A fitted model's guesses for known or invented materials (not calculations):

[ML-r2SCAN+rVV10] gadolinium silver titanium oxide (GdAgTi₂O₆) in P1̄: shear elastic modulus = 42.7 GPa
[ML-r²SCAN] calcium beryllium zinc nitride (Ca₂Be₅ZnN₁₂) in Cc: shear elastic modulus = 64 GPa
[ML-r2SCAN+rVV10] Ti₂Al₃Cu₅Te₄Se₆ in Pmm2: shear elastic modulus = 23.4 GPa
[ML-r²SCAN] Sr3CdNb2O9 in P-3m1: shear elastic modulus = 60 GPa
[ML-r²SCAN] Ni₁₆Si₁₅Bi in Pm: shear elastic modulus = 78 GPa
[ML-r²SCAN] Mg₂Ge₃O₇S in Cm: shear elastic modulus = 58 GPa
[ML-r²SCAN] iridium chromium oxide (IrCr₂O₆) in C2/c: shear elastic modulus = 87 GPa
[ML-r²SCAN] La₂CdIn₅ intermetallic in P4/mmm: shear elastic modulus = 33.0 GPa